Estimated by a model fitted to DFT

1. 4H-silicon carbide in P6₃mc, interstitial Ni complexed with a F atom occupying a C lattice site (Niᵢ–F_C): ML-predicted HSE (remark: shallow levels aren't counted) transition level above valence band (+2/+1) 1.05 eV
2. zincite (zinc oxide), interstitial Fe complexed with interstitial Cu (Feᵢ–Cuᵢ): ML-HSE (remark: shallow levels aren't counted) transition level above valence band (+4/+3) 0.22 eV
3. hexagonal boron nitride, Mg atom occupying a B lattice site complexed with a K atom occupying a B lattice site (MgB–KB): surrogate HSE (remark: shallow levels aren't counted) transition level above valence band (-2/-3) 4.24 eV
4. monoclinic ZrO2 in P21/c, Ga on O's site next to interstitial Cu: ML-HSE (remark: shallow levels aren't counted) transition level above valence band (0/-1) 3.81 eV